Within ML-DFT-r2SCAN, amorphous SiO$_2$/HfO$_2$ with a mixed-oxide dipole layer (50% La, 50% Nb, 3.6×10¹⁴ cations/cm²) (remark: a learned potential made the glass; this method failed a lab check; the HfO2 is largely crystalline) is found to have a threshold voltage shift ΔV$_{th}$ of -0.374 V.

a stack with a mixed oxide of ytterbium (75%) and lutetium (25%) between amorphous SiO$_2$ and amorphous HfO$_2$ was studied in ML-DFT-r2SCAN (remark: a learned potential made the glass; this method failed a lab check; the HfO2 is largely crystalline), where its threshold voltage shift ΔV$_{th}$ equals -0.262 V.

Within ML-DFT-r2SCAN, a stack with a mixed oxide of lanthanum (50%) and phosphorus (50%) between amorphous SiO$_2$ and amorphous HfO$_2$ (remark: a learned potential made the glass; this method failed a lab check; the HfO2 is largely crystalline) is found to have a threshold voltage shift ΔV$_{th}$ of -0.490 V.

a stack with a mixed oxide of praseodymium (50%) and zirconium (50%) between amorphous SiO$_2$ and amorphous HfO$_2$ was studied in ML-DFT-r2SCAN (remark: a learned potential made the glass; this method failed a lab check; the HfO2 is largely crystalline), where its threshold voltage shift ΔV$_{th}$ equals -0.373 V.

Within ML-DFT-r2SCAN, a stack with a mixed oxide of germanium (50%) and nickel (50%) between amorphous SiO$_2$ and amorphous HfO$_2$ (remark: a learned potential made the glass; this method failed a lab check; the HfO2 is largely crystalline) is found to have a threshold voltage shift ΔV$_{th}$ of -0.181 V.

Within ML-DFT-r2SCAN, a stack with a mixed oxide of magnesium (75%) and rubidium (25%) between amorphous SiO$_2$ and amorphous HfO$_2$ (remark: a learned potential made the glass; this method failed a lab check; the HfO2 is largely crystalline) is found to have a threshold voltage shift ΔV$_{th}$ of -0.859 V.

a stack with a mixed oxide of gallium (75%) and polonium (25%) between amorphous SiO$_2$ and amorphous HfO$_2$ was studied in ML-DFT-r2SCAN (remark: a learned potential made the glass; this method failed a lab check; the HfO2 is largely crystalline), where its threshold voltage shift ΔV$_{th}$ equals -0.291 V.

Within ML-DFT-r2SCAN, a stack with a mixed oxide of rubidium (75%) and zirconium (25%) between amorphous SiO$_2$ and amorphous HfO$_2$ (remark: a learned potential made the glass; this method failed a lab check; the HfO2 is largely crystalline) is found to have a threshold voltage shift ΔV$_{th}$ of -1.631 V.

Within ML-DFT-r2SCAN, amorphous SiO2/HfO2 with an oxide layer of 50% Cs and 50% Te (remark: a learned potential made the glass; this method failed a lab check; the HfO2 is largely crystalline) is found to have a threshold voltage shift ΔV$_{th}$ of -1.497 V.

the a-SiO$_2$/a-HfO$_2$ interface with NdO_x interlayer (Nd dose 3.6×10¹⁴ cm⁻²) was studied in ML-DFT-r2SCAN (remark: a learned potential made the glass; this method failed a lab check; the HfO2 is largely crystalline), where its threshold voltage shift ΔV$_{th}$ equals -0.574 V.

a stack with a mixed oxide of uranium (75%) and tantalum (25%) between amorphous SiO$_2$ and amorphous HfO$_2$ was studied in ML-DFT-r2SCAN (remark: a learned potential made the glass; this method failed a lab check; the HfO2 is largely crystalline), where its threshold voltage shift ΔV$_{th}$ equals -0.260 V.

amorphous SiO2/HfO2 with an oxide layer of 75% Zr and 25% P was studied in ML-DFT-r2SCAN (remark: a learned potential made the glass; this method failed a lab check; the HfO2 is largely crystalline), where its threshold voltage shift ΔV$_{th}$ equals -0.179 V.

a stack with a mixed oxide of barium (75%) and beryllium (25%) between amorphous SiO$_2$ and amorphous HfO$_2$ was studied in ML-DFT-r2SCAN (remark: a learned potential made the glass; this method failed a lab check; the HfO2 is largely crystalline), where its threshold voltage shift ΔV$_{th}$ equals -1.161 V.

amorphous SiO2/HfO2 with an oxide layer of Be was studied in ML-DFT-r2SCAN (remark: a learned potential made the glass; this method failed a lab check; the HfO2 is largely crystalline), where its threshold voltage shift ΔV$_{th}$ equals 0.054 V.

a stack with a mixed oxide of strontium (50%) and zirconium (50%) between amorphous SiO$_2$ and amorphous HfO$_2$ was studied in ML-DFT-r2SCAN (remark: a learned potential made the glass; this method failed a lab check; the HfO2 is largely crystalline), where its threshold voltage shift ΔV$_{th}$ equals -0.695 V.

amorphous SiO2/HfO2 with an oxide layer of W was studied in ML-DFT-r2SCAN (remark: a learned potential made the glass; this method failed a lab check; the HfO2 is largely crystalline), where its threshold voltage shift ΔV$_{th}$ equals -0.222 V.